Surrogate-model predictions

ferroelectric orthorhombic hafnia, O-site F neighboring interstitial Be by surrogate HSE06 hybrid DFT (remark: shallow levels aren't counted) → transition level above valence band (+1/-1) 5.14 eV